Estimates, from a fitted model

# ML-estimated hardness [HV]
Ru2N is 998
NbCrB4 is 2402
Zr0.17Ti0.24Mn0.136V0.17Zn0.034Fe0.08Co0.17 is 692
Co3Si3HfMn is 1271
SrCdP2 is 345
CrPdNi is 266
RuCoCuPt is 272
In2SiAsO4F7 is 386
Ti3AlCl2 is 321
DyAlNi is 538
AgBiPtS3 (P212121, #19) is 137
Pt2B is 685
DyFO is 607
Li2SnP6SeN12 is 919
Ca2P2Zn is 527
CoCu is 187